Estimated by a model fitted to DFT

We ran ML-estimated HSE06 on N migration by the vacancy mechanism in HfO2 (Pca21) (polar orthorhombic, on O's site, paired with a vacancy of O, charge -1) and found that its migration barrier is 2.99 eV.